# A fitted model's guesses for real and hypothetical materials

Calculations on La₄IrInTe₂ (P2/m) with ML-r2SCAN+rVV10 yield a Drude plasma frequency of 2.33 eV.
Calculations on the (110) face of ordered TlAgMg₀.₅Zn₁.₅As₂Se₆ (C2) with ML-r²SCAN yield an E_surf of 0.30 J/m2.
With ML-HSE, we obtain for InFeBr₆ (C2) a predicted band-gap energy of 2.48 eV.
With ML-r²SCAN, we obtain for CdSe (10-10) covered by HfSn an interface energy per unit area of -0.14 J/m2.
Calculations on OsCr₂Pt₅ (I4/mmm) with ML-r²SCAN yield a Drude plasma frequency of 4.34 eV.
With ML-r²SCAN, we obtain for the (001) face of Pd₆Au₂Al (C2/m) a WF of 5.06 eV.
With ML-r2SCAN with HSE06 band edges, we obtain for AlSb (001) covered by ScPd₃ (remark: this method failed a lab check) an n-type SBH of 0.92 eV.
Calculations on amorphous Ga₀.₈Ti₀.₂O₁.₆/GaN with ML-r2SCAN with hybrid band edges (remark: a learned potential made the glass; this method failed a lab check) yield a ΔEc (barrier for electrons) of 0.94 eV.
Calculations on AgSi8O4F4·4H2O (P-1) with ML-HSE yield an electronic dielectric constant of 2.51.
With ML-r2SCAN+rVV10, we obtain for Rb3CdBr5 (I4/mcm) a formation enthalpy of -1.68 eV per atom.
With ML-r²SCAN, we obtain for Y₂Sc₉Mn₃V₆Mo₁₆N₁₂ (C2/c) a Drude plasma frequency of 1.74 eV.
With ML-r²SCAN, we obtain for YbAlGaS₄ (Cccm) (at 300 kelvin) a lattice thermal conductivity κl in the absence of isotopic disorder of 3.06 W m⁻¹ K⁻¹.
With ML-r²SCAN, we obtain for VZn on amorphous HfO₂ (remark: a learned potential made the glass; this method failed a lab check) an effective gate work function φm,eff of 3.78 eV.
With ML-r2SCAN+rVV10, we obtain for 1L SnSe in contact with Sn (100) an unrelaxed work of adhesion of 0.55 J/m2.
With ML-r²SCAN, we obtain for SrPtS4O14 (P21/c) a CBM effective mass of 19.7 mₑ.
With ML-r2SCAN+U and HSE06, we obtain for BaAlCr₂O₈ (P3) an electronic dielectric constant of 3.62.
With ML-r2SCAN+U, we obtain for MgGe₂VO₆ (P2₁/c) a CBM effective mass of 0.39 mₑ.
Calculations on the (010) face of Ru₃Sb₇Au₂ (C222₁) with ML-r²SCAN yield a WF of 4.67 eV.
With an ML model of a dielectric-dependent hybrid + SOC, we obtain for BaZr0.75Ti0.25O3/LaScO3 on PrGaO3(001) (remark: this method failed a lab check) a ΔEv (BaZr₀.₇₅Ti₀.₂₅O₃ relative to LaScO₃) of -0.25 eV.
Calculations on ordered W₀.₂₅Mo₀.₇₅S₂ (P-6m2) with ML-r2SCAN and r2SCAN+rVV10 yield a static relative permittivity of 11.2.
Calculations on I4/mcm Ba3TiS5(001) on F-43m CdTe(100) with ML-r2SCAN+rVV10 with HSE06 band edges yield a ΔEv (Ba₃TiS₅ relative to CdTe) of -0.09 eV.
With ML-r2SCAN+rVV10 with HSE06 band edges, we obtain for monolayer ZrSe2 on Au(111) (remark: this method failed a lab check) an n-type SBH of 0.26 eV.
With ML-r²SCAN, we obtain for K15Hg(AsO4)(SO4)3Te4 (R3) a B0 of 22.3 GPa.
Calculations on an In₀.₆₂₅Ga₀.₃₇₅As₀.₈₁₂₅P₀.₁₈₇₅/In₀.₇₅Ga₀.₂₅As₀.₁₈₇₅P₀.₈₁₂₅ heterostructure, coherently strained to (001)-oriented InP with ML-HSE06 + SOC (remark: this method failed a lab check) yield a ΔEc (In₀.₇₅Ga₀.₂₅As₀.₁₈₇₅P₀.₈₁₂₅ relative to In₀.₆₂₅Ga₀.₃₇₅As₀.₈₁₂₅P₀.₁₈₇₅) of 0.25 eV.